Properties predicted by machine learning (not simulated directly):

ML-r2SCAN meta-GGA run on Ba3MgAl7Cu2Ni (Cmmm) finished: reflectivity at 650 nm = 55 %
ML-r2SCAN meta-GGA run on Sc4Ir3Pd (P4/mmm) finished: reflectivity at 650 nm = 63 %
ML-r2SCAN meta-GGA run on NbMn4Ir (F-43m) finished: reflectivity at 650 nm = 61 %
ML-r2SCAN meta-GGA run on NbVPtIr (Pmmm) finished: reflectivity at 650 nm = 59 %
ML-r2SCAN meta-GGA run on MgAgAl2 (Pmmn) finished: reflectivity at 650 nm = 71 %
ML-r2SCAN meta-GGA run on Ba2Au7Zn12 (P-3) finished: reflectivity at 650 nm = 72 %
ML-r2SCAN meta-GGA run on La2Ag7Cu3 (P2/m) finished: reflectivity at 650 nm = 69 %
ML-r2SCAN meta-GGA run on Ba6Pt3Sb (P21/m) finished: reflectivity at 650 nm = 36 %